Surrogate-model predictions for possibly hypothetical materials

ML-r²SCAN+rVV10 with HSE06 band edges run on Os(0001)/MgTiO3(0001) interface finished: electron barrier = 2.14 eV
ML-r²SCAN+rVV10 with HSE06 band edges run on ZnO(10-10) [P63mc]/CdTe(110) [F-43m] heterojunction finished: valence offset (film less substrate) = -1.57 eV
ML-r²SCAN with HSE06 band edges run on SrMoO4·H2O (space group P-1, triclinic), V_H (remark: further charges may be stable) finished: transition level above valence band (0/-1) = 2.23 eV
ML-DFT (r2SCAN) run on SnGaCa4 (space group C2/c, monoclinic) finished: bulk modulus = 29.8 GPa
ML-r²SCAN+rVV10 with HSE06 band edges run on Re(0001)/KBr(001) interface finished: electron barrier = 2.25 eV
ML-r²SCAN+rVV10 with HSE06 band edges run on monolayer h-BN on Ir(100) (remark: this method failed a lab check) finished: electron barrier = 3.79 eV
ML-r²SCAN+rVV10 with HSE06 band edges run on MoS2(0001) [P63/mmc]/NbBO4(110) [I41/amd] heterojunction finished: valence offset (film less substrate) = 3.47 eV
ML-r²SCAN+rVV10 with HSE06 band edges run on 1L PbI2 contacted by Nb2CS2 (remark: this method failed a lab check) finished: electron barrier = 1.57 eV